The following values are all machine-learning estimates of the named functional's results, rather than calculations or measurements. Some random noise has been added.

For the Na(110)/fluorite-type SrF2(111) stack with O at 8.3 atoms per nm² between the layers (remark: not checked against measurements), the relaxed adhesion energy (work per area to split the interface, minimized over which surface keeps the impurity) expected from ML-estimated r2SCAN is about 0.7 J/m2.
Applied to substitutional As at an interface site in the Hf2Cu (relaxed from COD 1524980)/Si(001) stack (remark: an idealized interface), ML-estimated r2SCAN gives the energy of segregation (dopant at the optimal interface site minus dopant in the semiconductor) as -0.7 eV.
The table lists the ML-estimated r2SCAN interface segregation energy (referenced to the dopant inside the semiconductor, negative if the best interface site attracts it) for Zn on a host lattice site at the interface that Ge(001) forms with NiAs2 (remark: an idealized interface) as about -0.6 eV.
Checked the ML-estimated HSE06 binding energy (drop in energy from two distant neutral defects to one neutral pair) for a defect pair in MgO with Y occupying one Mg site next to a single Cl atom replacing O and got 0.12 eV.
Estimated neutral-pair binding energy (positive when the pair is more stable than its separate neutral parts) for the first-neighbour pair formed by a single Mg atom replacing B and substitutional N on the As site in BAs (F-43m) (ML-estimated HSE06): 2.50 eV.
Note on silicon containing interstitial O and the Ag-on-Si substitution as nearest neighbours: binding energy (cost of moving the two defects far apart, all species neutral) with ML-estimated HSE06 is 0.6 eV.
